a film of NiP on Si(001), with Zr segregated at the interface was studied in ML-r2SCAN, where its interface energy equals 0.68 J/m².
a film of VIr₃ on ZnO(0001) was studied in ML-r2SCAN, where its interface energy equals 1.54 J/m².
a film of ZrNi on InAlP₂(001) was studied in ML-r2SCAN, where its interface energy equals -0.57 J/m².
Within ML-r2SCAN, a film of TiNi₂Ga on BAs(001) is found to have an interface energy of 0.88 J/m².
a film of TiSb on CdSe(0001) was studied in ML-r2SCAN, where its interface energy equals -0.03 J/m².
ZrAl3 on GaAs(001) was studied in ML-r2SCAN, where its interface energy equals 0.82 J/m².
Within ML-r2SCAN, a film of OsO₂ on CdTe(110) is found to have an interface energy of -0.10 J/m².
Within ML-r2SCAN, a film of YZn₁₂ on GaSb(001) is found to have an interface energy of 0.66 J/m².
a film of Nb on H-terminated diamond(001) was studied in ML-r2SCAN, where its interface energy equals 2.54 J/m².
a film of NbAl₃ on ZnS(001) was studied in ML-r2SCAN, where its interface energy equals 0.91 J/m².
a film of ErGa₂ on c-BN(001) was studied in ML-r2SCAN, where its interface energy equals 3.41 J/m².
MoNi3 on Si(001), with segregated S was studied in ML-r2SCAN, where its interface energy equals -0.17 J/m².
HfMo2 on 3C-SiC(001) was studied in ML-r2SCAN, where its interface energy equals 1.72 J/m².
Within ML-r2SCAN, TaS2 on InAs(001) is found to have an interface energy of 0.37 J/m².
Ni3Ge on AlGaSb2(001) was studied in ML-r2SCAN, where its interface energy equals 0.82 J/m².
Within ML-r2SCAN, YB2 on GaSb(001) is found to have an interface energy of 0.60 J/m².